Properties predicted by machine learning for real and hypothetical materials (not calculations)

Crystal & Space group & Theory & Remark & Result \\
\hline
Hf(0001)/SiO$_{2}$(111) (α-cristobalite structure) & - & ML-r2SCAN+rVV10 with HSE06 band edges & - & Schottky barrier height for electrons 3.68 eV \\
face-centered cubic Pb(100)/cubic C(111) contact, lattice match 3 & - & ML-r2SCAN+rVV10 with HSE06 band edges & this method failed a lab check & Schottky barrier height for electrons 4.22 eV \\
Cr$_{5}$GaSi$_{2}$Mo$_{10}$ & No. 1 & ML-r²SCAN & - & modulus of elasticity in shear 124 GPa \\
amorphous Hf51Al32Ti17 oxide & - & ML-r2SCAN+rVV10 & a learned potential made the glass & per-atom formation energy -3.52 eV atom⁻¹ \\
Re$_{3}$Lu on top of amorphous ZrO$_{2}$ & - & ML-r²SCAN & a learned potential made the glass; this method failed a lab check & effective gate work function φ$_{m}$,eff 3.66 eV \\
largely disordered Al$_{3}$Hf on top of amorphous ZrO$_{2}$ & - & ML-r²SCAN & a learned potential made the glass & rigid work of separation 2.52 J/m² \\
La2Y3Pa5C10 & P-3m1 & ML-r²SCAN & - & predicted band-gap energy 0.00 eV \\
TaTi$_{6}$Co$_{5}$CuIr & No. 166 & ML-r²SCAN & - & predicted band-gap energy 0.00 eV \\